Estimated by a model fitted to DFT

Pt [Fm-3m], Sc migration by the vacancy mechanism, fcc, on Pt's site, paired with a vacancy of Pt / ML-r2SCAN / migration energy 1.56 eV
Cu2O [Pn-3m], Al_int carrying total charge +1, cuprite / estimated r2SCAN / long-range migration barrier 0.92 eV
rock-salt MgO, F on O's site next to a vacancy of O / estimated HSE06 / Fermi-level-dependent binding energy at the conduction band's bottom 0.16 eV
CaF2 [Fm-3m], nearest-neighbor pair of a F interstitial and Hf in place of one Ca atom / surrogate HSE06 (remark: shallow levels aren't counted) / +1/0 thermodynamic level (from VBM) 7.69 eV
SiC [F-43m], Cd migration by the vacancy mechanism, 3C, on C's site, paired with a vacancy of C, charge +2 / ML-estimated HSE06 / migration barrier 5.47 eV
alpha-quartz SiO2 [P3221], complex of arsenic substituting for oxygen and a phosphorus atom occupying a silicon site / ML-predicted HSE06 / fixed-charge binding energy (q = +3) -0.83 eV
polar orthorhombic HfO2, complex of Ag on the Hf sublattice and the La_Hf substitutional defect at nearest-neighbour separation / ML-estimated HSE06 / binding energy (attraction positive) for Ag_Hf(-3) + La_Hf(-1) → Ag_Hf–La_Hf(-4) -0.19 eV
monoclinic Ga2O3, complex of Al replacing a Ga atom and substitutional Mo on the Ga sublattice / ML-HSE06 / charge-conserving binding energy for Al_Ga(0) + Mo_Ga(0) → Al_Ga–Mo_Ga(0) -0.01 eV
Ge [Fd-3m], Mg atom at an interstitial site in the 0 charge state, diamond-cubic / ML-estimated r2SCAN / long-range migration barrier 1.07 eV
B4 ZnO, substitutional Y on the Zn site as a nearest neighbour of N substituting for O / surrogate HSE06 / binding energy in the neutral charge state 1.81 eV
wurtzite GaN, I(i) in charge state +3 / surrogate r2SCAN / rate-limiting migration barrier 1.5 eV
InGaZnO4 [P2/m], tantalum atom occupying a gallium site next to tungsten replacing a zinc atom, an ordered alloy / ML-predicted HSE06 (remark: shallow levels aren't counted) / ε(+4/+3) referenced to the valence band edge 2.14 eV